Surrogate-model predictions

Crystal  Method  Remark  Work of separation [J/m²]
fcc Cu(110) with a cubic Pd3Sn(100) overlayer  ML-r²SCAN+rVV10  -  3.42
hexagonal YSi2(10-10) with a cubic ScPt3(100) overlayer  ML-r²SCAN+rVV10  -  5.08
Im-3m K(110) on I4/mmm Sr4As2O(101)  ML-r²SCAN+rVV10  this method failed a lab check: work of separation  0.42
hexagonal Sr(0001) with a delafossite PtCoO2(01-12) overlayer  ML-r²SCAN+rVV10  -  2.39
Pm-3m SrTl(111) on P4/nmm BaHI(001)  ML-r²SCAN+rVV10  this method failed a lab check: work of separation  0.33
cubic HfO2(110) with a CrB-type NiB(110) overlayer  ML-r²SCAN+rVV10  this method failed a lab check: work of separation  1.44
orthorhombic Ag2BaSnS4(001) with a cubic CoGa(110) overlayer  ML-r²SCAN+rVV10  this method failed a lab check: work of separation  0.83
Fddd Sc2S3(001) on F-43m LiAlSi(110)  ML-r²SCAN+rVV10  -  0.81
cubic ZnSe2(110) with a cubic YMg(110) overlayer  ML-r²SCAN+rVV10  this method failed a lab check: work of separation  3.3
cubic GeTe(100) with a B2 PrHg(100) overlayer  ML-r²SCAN+rVV10  this method failed a lab check: work of separation  2.27
hexagonal Sr(10-11) with a tetragonal Cr5B3(112) overlayer  ML-r²SCAN+rVV10  -  2.48
Nb(110) on C-ended W2C(110) (ζ-Fe2N structure)  ML-r²SCAN+rVV10  this method has passed no lab check, and failed one on pairs that react  4.54